These calculated values have been blurred a little, so none is exact

- SiGe, ordered as zinc blende (the real alloy is random), C on the Si site paired with P substituting for Si: approximate HSE06 (remark: C_Si–P_Si(+1) can rearrange into a lower defect; C_Si–P_Si(0) can rearrange into a lower defect; at or just beyond a band edge in HSE06) +1/0 thermodynamic level (from VBM) 0.87 eV
- bulk 2H-WS2, vacant W site with substitutional C on the S site as its nearest neighbour: approximate HSE06 thermodynamic 0/-1 level above the valence band 0.71 eV
- α-Al2O3, N_O-N_O complex: approximate HSE06 +1/0 charge-state transition energy above the VBM 2.41 eV
- monoclinic HfO2 (P21/c), Al_Hf-N_O pair: approximate HSE06 (remark: Al_Hf–N_O(+4) has rearranged away from the named sites) +4/+3 ionization level above the VBM 0.78 eV
- tetragonal SrTiO3, Sc_Ti-V_Sr pair: approximate HSE06 (remark: sensitive to the host's soft mode; the perfect host can distort, which the reference lacks; the host may rearrange around Sc_Ti–v_Sr(0)) 0/-3 charge-state transition energy above the VBM 0.62 eV
- InGaZnO4 (P2/m), vacancy on the In sublattice in the first coordination shell of Zn at a site normally held by Ga, an ordered alloy: approximate HSE06 (remark: Zn_Ga–v_In(-4) can rearrange into a lower defect; Zn_Ga–v_In(-4) may not be converged; Zn_Ga–v_In can rearrange into a lower defect) transition level for -3/-4 relative to the VBM 2.2 eV
- 4H-SiC, As on Si's site next to interstitial N: approximate HSE06 +1/0 charge-state transition energy above the VBM 1.86 eV
- Hf0.5Zr0.5O2 in hafnia's polar orthorhombic form, with Hf and Zr in alternate (001) planes, Si on Hf's site next to interstitial O: approximate HSE06 transition level above valence band (0/-2) 1.6 eV
- wurtzite AlN (P63mc), vacant N site beside a Ge_Al substitution: approximate HSE06 ε(+3/+2) above the valence band maximum 0.05 eV
- bulk hexagonal BN, B monovacancy with Mg at a site normally held by B as its nearest neighbour: approximate HSE06 (remark: Mg_B–v_B(-1) has rearranged away from the named sites; Mg_B–v_B(-2) may not be converged; Mg_B–v_B can rearrange into a lower defect) -1/-2 level, VBM-referenced 2.78 eV
- α-quartz SiO2, nearest-neighbor pair of a Cu interstitial and a B_Si substitution: approximate HSE06 (remark: the host may rearrange around B_Si–Cu_i(-2)) ε(0/-2) referenced to the valence band edge 6.64 eV
- diamond, 1NN complex of a single N atom replacing C with N occupying one C site: approximate HSE06 ε(+1/0) − E_V 1.37 eV
- monoclinic ZrO2, O vacancy beside substitutional Nb on the Zr sublattice: approximate HSE06 position of the -2/-3 level above the VBM 4.87 eV
- hafnon, HfSiO4, Si on the Hf sublattice directly beside an empty O lattice site: approximate HSE06 thermodynamic -1/-2 level above the valence band 5.11 eV
- bixbyite Sc2O3, Zr on the Sc sublattice with an extra H atom between lattice sites as its nearest neighbour: approximate HSE06 transition level for +2/0 relative to the VBM 3.39 eV
- orthorhombic Si2N2O, Al_Si-P_Si pair: approximate HSE06 ε(+1/0) referenced to the valence band edge 0.53 eV
- MgO (Fm-3m), Ga at a site normally held by Mg immediately neighbouring N on the O sublattice: approximate HSE06 +2/+1 ionization level above the VBM -0.09 eV
- α-GaN, substitutional C on the N sublattice paired with Mn substituting for Ga: approximate HSE06 0/-1 thermodynamic level (from VBM) 1.56 eV
- beta-Si3N4 (P63/m), Al on Si's site next to C on Si's site: approximate HSE06 transition level above valence band (0/-1) 1.33 eV
- fluorite CaF2, nearest-neighbour configuration of the Na_Ca substitutional defect and Na on the Ca sublattice: approximate HSE06 +1/0 level relative to the VBM 0.97 eV
- hexagonal La2O3, oxygen vacancy paired with the oxygen vacancy: approximate HSE06 -2/-3 thermodynamic level (from VBM) 4.46 eV
- zinc-blende GaAs, Si_As substitutional defect with one Ga atom in place of a host As atom as its nearest neighbour: approximate HSE06 -2/-3 level relative to the VBM 1.09 eV
- zinc-blende InP, S at a site normally held by P and a single In vacancy side by side: approximate HSE06 (remark: S_P–v_In(+1) can rearrange into a lower defect; S_P–v_In can rearrange into a lower defect) transition level above valence band (+1/0) -0.04 eV
- bixbyite In2O3, Ge_In-Zn_In complex: approximate HSE06 ε(+1/0) above the valence band maximum 0.7 eV
- rutile GeO2, Al on Ge's site next to Al on Ge's site: approximate HSE06 transition level for 0/-1 relative to the VBM 0.38 eV
- β-Ga2O3, complex of Hf substituting for Ga and the Cl-on-O substitution at nearest-neighbour separation: approximate HSE06 (remark: the host may rearrange around Cl_O–Hf_Ga(0); at or just beyond a band edge in HSE06) transition level for +2/0 relative to the VBM 4.56 eV
- germanium, complex of N occupying one Ge site and a single In atom replacing Ge at nearest-neighbour separation: approximate HSE06 (remark: at or just beyond a band edge in HSE06) transition level for -1/-2 relative to the VBM 0.95 eV
- wurtzite ZnO, S_O substitution next to a S_O substitution: approximate HSE06 +2/0 ionization level above the VBM 0.75 eV
- rhombohedral perovskite LaAlO3, N at a site normally held by O immediately neighbouring a single Ca atom replacing La: approximate HSE06 transition level for +3/+2 relative to the VBM 1.79 eV
- silicon, In on Si's site next to Se on Si's site: approximate HSE06 (remark: at or just beyond a band edge in HSE06) location of ε(0/-1) above the valence band edge 1.01 eV
- anatase TiO2, substitutional Al on the Ti sublattice: approximate HSE06 (remark: the host may rearrange around Al_Ti(+1)) ε(+1/0) − E_V 0.86 eV
- cubic BAs, B monovacancy with the As_B substitutional defect as its nearest neighbour: approximate HSE06 E(+1/0) − E_VBM 0.6 eV